The following values are all machine-learning estimates of the named functional's results, rather than calculations or measurements. Some random noise has been added.

ML-estimated HSE06 predicts the E_bind (isolated defects minus complex) for neutral pair from neutral constituents for a defect pair of a B interstitial and a Ti-on-Ga substitution in gallium monoarsenide (GaAs) to be about 1.3 eV.
The ML-estimated HSE06 data give the binding energy (positive if they attract) (between neutral defects) for interstitial Cu next to interstitial Ru in HfSiO4 (I41/amd) as about 0.3 eV.
The predicted pairing energy for neutral pair from neutral constituents (positive = bound) for O_N–Te_N in beta-Si3N4, using ML-estimated HSE06, is 1.38 eV.
Method: ML-estimated HSE06; property: complex binding energy (neutral pair from neutral constituents, positive = bound); structure: a Sb(O)-Cr(i) pair in ceria (CeO2) (Fm-3m, No. 225); value: 2.05 eV.
For the relaxed film-substrate work of separation of a layer of Pb(111) on a substrate of B-terminated TaB2(0001) with 1.14 ML of B sandwiched between them (remark: this method has passed no lab check, and failed one on pairs that react), ML-estimated r2SCAN+rVV10 yields 1.1 J m⁻².
The table lists the ML-estimated HSE06 binding energy (positive if they attract) (between neutral defects) for Ru at an interstitial site next to a N dopant on an O site in cubic Y₂O₃ (Ia3̄, #206) as 4.5 eV.
The ML-estimated HSE06 number for the E_bind for neutral defects (energy cost of separating the pair) of interstitial H next to interstitial S in zinc-blende SiGe (F-43m, an ordered alloy) is 1.2 eV.
Q: What is the ML-estimated HSE06 E_b (neutral defects, positive = bound) for a Pt–Ni defect pair (Pt(Ga)–Ni(i)) in gallium phosphide (GaP)? A: 0.44 eV.
